Within ML-r²SCAN, the (010) surface plane of Al5AsSb4 (space group Cmc21, #36) is found to have an ionization potential of 5.09 eV. orthorhombic CsCuO (010)/tetragonal HgI2 (001) was studied in ML-r²SCAN+rVV10 (remark: this method failed a lab check), where its work of separation equals 0.32 J/m². a RuSb contact on SiGe (100) was studied in ML-r²SCAN with HSE06 band edges (remark: this method failed a lab check), where its electron barrier equals 0.74 eV. Within ML-r²SCAN, In7ScP8 (space group F-43m, #216) (at 300 K) is found to have an isotopically pure lattice thermal conductivity of 27.0 W/(m K). an amorphous Hf2Ta2O9 gate dielectric on Si was studied in ML-r²SCAN with hybrid band edges (remark: a learned potential made the glass; this method failed a lab check), where its electron barrier equals 0.94 eV. Within ML-r²SCAN with HSE06 band edges, the F_O defect in Ga2O3 (gallium(III) oxide) (space group Pbcn, #60) (remark: further charges may be stable) is found to have a transition level above valence band (+1/0) of 4.32 eV. La2CSb (space group R-3m) was studied in ML-r²SCAN, where its shear modulus equals 26.9 GPa. a two-layer Ta3SI7 slab was studied in ML-r²SCAN+rVV10 (remark: this method failed a lab check), where its work of separation equals 0.262 J/m². The (110) surface of LaPdGe (space group P213) was studied in an ML model of the study of adsorption in HSE06 (starting from r²SCAN's structures), where its adsorption energy of O by HSE06 equals -1.66 eV. Ag2HgGeSeS3 (space group P1) was studied in ML-r²SCAN+rVV10, where its mean electron effective mass equals 0.154 electron masses. The (12-2) surface plane of V5SiO12 (space group P2/m, #10) (from the bulk band edges) was studied in ML-r²SCAN, where its ionization potential equals 6.15 eV. Within ML-r²SCAN, Sc3Zn9Ag4Sn16 (space group Immm, #71) is found to have a bulk modulus of 66 GPa.